Machine-learning estimates, not calculations

[surrogate HSE06] A-type lanthanum oxide, Si at the La position next to Co in an interstitial position: pair binding energy ((Si_{La}–Co_{i}) (q = +3) from Si_{La} (q = +1) + Co_{i} (q = +2), positive means attraction) = 0.43 eV
[surrogate HSE06] InGaZnO4 in P2/m, Hf on Zn's site next to Hf on Zn's site, an ordered alloy: pair binding energy (neutral defects, positive means attraction) = -0.91 eV
[estimated HSE06] beta-silicon nitride, Ga at the Si position next to antisite N on the Si sublattice: pair binding energy (p-type limit, EF = Ev, positive means attraction) = 0.99 eV
[ML-estimated HSE06] cubic boron arsenide in F-43m, no. 216, In at the B position next to Na in an interstitial position: pair binding energy (n-type limit, EF = Ec, positive means attraction) = 0.24 eV
[surrogate HSE06] HfO2 in Pca21, Cd on Hf's site next to interstitial F: pair binding energy (n-type limit, EF = Ec, positive means attraction) = 0.06 eV
[ML-predicted HSE06] ZrSiO4 in I41/amd, As on Si's site next to Zn on Si's site: pair binding energy ((As_{Si}–Zn_{Si}) (q = -3) from As_{Si} (q = -1) + Zn_{Si} (q = -2), positive means attraction) = -0.42 eV
[estimated HSE06] corundum (alumina), Y at the Al position next to F in an interstitial position: pair binding energy ((Y_{Al}–F_{i}) (q = +1) from Y_{Al} (q = 0) + F_{i} (q = +1), positive means attraction) = 0.74 eV
[surrogate HSE06] diamond-cubic germanium in Fd-3m, no. 227, substitutional Sn impurity next to Be in an interstitial position: pair binding energy ((Sn_{Ge}–Be_{i}) (q = +2) from Sn_{Ge} (q = 0) + Be_{i} (q = +2), positive means attraction) = 0.04 eV
[ML-predicted HSE06] 4H-silicon carbide in P6_3mc, no. 186, Ge at the Si position next to a Si interstitial: pair binding energy ((Ge_{Si}–Si_{i}) (q = -2) from Ge_{Si} (q = 0) + Si_{i} (q = -2), positive means attraction) = -0.16 eV
[estimated HSE06] rutile germanium dioxide in P4_2/mnm, no. 136, F at the O position next to K at the Ge position: pair binding energy (neutral defects, positive means attraction) = 4.42 eV
[surrogate HSE06] zinc-blende indium phosphide in F-43m, no. 216, Al at the In position next to Na at the In position: pair binding energy ((Al_{In}–Na_{In}) (q = 0) from Al_{In} (q = 0) + Na_{In} (q = 0), positive means attraction) = 0.17 eV
[ML-HSE06] c-indium oxide, Zn at the In position next to a vacancy on the O sublattice: pair binding energy ((Zn_{In}–V_{O}) (q = +1) from Zn_{In} (q = -1) + V_{O} (q = +2), positive means attraction) = 1.44 eV
[surrogate HSE06] α-quartz silica, As at the O position next to F at the O position: pair binding energy ((As_{O}–F_{O}) (q = -2) from As_{O} (q = -1) + F_{O} (q = -1), positive means attraction) = 0.18 eV
[ML-estimated HSE06] zinc-blende Si0.5Ge0.5, B at the Ge position next to F at the Ge position, compositionally ordered alloy: pair binding energy ((B_{Ge}–F_{Ge}) (q = +1) from B_{Ge} (q = -1) + F_{Ge} (q = +2), positive means attraction) = 0.6 eV
[estimated HSE06] ordered Hf0.5Zr0.5O2 in Pc, no. 7, Be at the Hf position next to Ta at the Hf position, compositionally ordered alloy: pair binding energy (neutral defects, positive means attraction) = 3.92 eV
[surrogate HSE06] wurtzite ZnO in P63mc, Al on Zn's site next to interstitial Co: pair binding energy ((Al_{Zn}–Co_{i}) (q = +3) from Al_{Zn} (q = +1) + Co_{i} (q = +2), positive means attraction) = -1.22 eV
[estimated HSE06] cassiterite (tin dioxide), C at the O position next to Be in an interstitial position: pair binding energy ((C_{O}–Be_{i}) (q = +6) from C_{O} (q = +4) + Be_{i} (q = +2), positive means attraction) = -2.26 eV
[ML-HSE06] m-zirconia, Ca at the Zr position next to Hf at the Zr position: pair binding energy (Fermi level at the host's own trapped hole's level, positive means attraction) = 0.02 eV
[ML-predicted HSE06] wurtzite AlN in P63mc, Fe on Al's site next to Ge on Al's site: pair binding energy ((Fe_{Al}–Ge_{Al}) (q = +1) from Fe_{Al} (q = 0) + Ge_{Al} (q = +1), positive means attraction) = -0.01 eV
[ML-estimated HSE06] diamond (carbon), substitutional Sr impurity next to a C interstitial: pair binding energy ((Sr_{C}–C_{i}) (q = -1) from Sr_{C} (q = -1) + C_{i} (q = 0), positive means attraction) = 3.92 eV
[ML-estimated HSE06] 2H-tungsten diselenide in P6_3/mmc, no. 194, K at the W position next to O at the Se position: pair binding energy ((K_{W}–O_{Se}) (q = -1) from K_{W} (q = -1) + O_{Se} (q = 0), positive means attraction) = 1.41 eV
[ML-predicted HSE06] MgO (magnesium oxide) in Fm-3m, no. 225, Lu at the Mg position next to N in an interstitial position: pair binding energy (neutral defects, positive means attraction) = 4.23 eV
[ML-predicted HSE06] wurtzite GaN in P63mc, Nb on Ga's site next to Sc on Ga's site: pair binding energy ((Nb_{Ga}–Sc_{Ga}) (q = +2) from Nb_{Ga} (q = +2) + Sc_{Ga} (q = 0), positive means attraction) = 0.2 eV
[estimated HSE06] monoclinic gallium oxide, Cd at the Ga position next to Hf at the Ga position: pair binding energy (neutral defects, positive means attraction) = 3.8 eV